{"compound": "K2Be5As4", "space_group": "Cmcm", "system": "native Be interstitial", "method": "ML-HSE06 hybrid DFT", "remark": "further charges may be stable", "(0/+1) defect level above the top of the valence band [eV]": 1.17}
{"compound": "Sr7SiN6", "space_group": "Pbcn", "system": "antisite Si on the N sublattice", "method": "ML-HSE06 hybrid DFT", "remark": "further charges may be stable", "(0/+1) defect level above the top of the valence band [eV]": 1.00}
{"compound": "SiC", "space_group": "P3m1", "system": "Al substituting for C", "method": "ML-r2SCAN with HSE06 band edges", "remark": "further charges may be stable", "(0/+1) defect level above the top of the valence band [eV]": 1.38}
{"compound": "Sc3GaO6", "space_group": "R-3", "system": "Zr substituting for Sc", "method": "ML-HSE06 hybrid DFT", "remark": "further charges may be stable", "(0/+1) defect level above the top of the valence band [eV]": 5.57}
{"compound": "SrSe3", "space_group": "P-42_1m", "system": "Se vacancy", "method": "ML-HSE06 hybrid DFT", "remark": "further charges may be stable", "(0/+1) defect level above the top of the valence band [eV]": 0.26}
{"compound": "Sr8As3PBr4", "space_group": "R-3m", "system": "Br vacancy", "method": "ML-DD-RSH-CAM", "remark": "further charges may be stable", "(0/+1) defect level above the top of the valence band [eV]": 1.89}
{"compound": "Na2FeSe2", "space_group": "Ibam", "system": "H interstitial", "method": "ML-HSE06 hybrid DFT", "remark": "further charges may be stable", "(0/+1) defect level above the top of the valence band [eV]": 0.71}
{"compound": "InGaS3", "space_group": "Cmc2_1", "system": "Si substituting for Ga", "method": "ML-HSE06 hybrid DFT", "remark": "further charges may be stable", "(0/+1) defect level above the top of the valence band [eV]": 2.72}